Neural-network predictions for real and hypothetical materials.

compound, symmetry, system, theory, remark, transition level above valence band (+1/0) [eV]
HfSe2, P-3m1, phosphorus on the selenium site (P_Se), ML-r2SCAN+rVV10 with HSE06 band edges, further charges may be stable, 0.01